Machine-learning estimates, not calculations

formula & symmetry & case & theory & remark & result \\
\hline
cubic diamond (C) & - & 1NN complex of Ge at a site normally held by C with interstitial Co & surrogate HSE06 & - & equilibrium binding energy at the valence band's top -0.19 eV \\
4H-SiC & P63mc & Cl occupying one C site and substitutional Zn on the C site side by side & ML-predicted HSE06 & shallow levels aren't counted & (+2/+1) level measured from the valence band maximum 0.71 eV \\
zinc-blende GaSb & F-43m & one Ga atom in place of a host Sb atom and substitutional Fe on the Ga site on neighbouring sites & estimated HSE06 & shallow levels aren't counted & charge transition level (0/-1) below the conduction band minimum 0.75 eV \\
wurtzite AlN & P63mc & extra Co atom between lattice sites immediately neighbouring one Sb atom in place of a host Al atom & surrogate HSE06 & shallow levels aren't counted & transition level for +1/0 relative to the VBM 4.25 eV \\